Calculated results with some random noise added

| Compound | Space group | Case | Functional | (3+/2+) CTL below the CBM [eV] |
|---|---|---|---|---|
| monoclinic HfO2 | P2_1/c | Sn-N pair (Sn(Hf)–N(i)) | approximate DFT-HSE06 | 4.17 |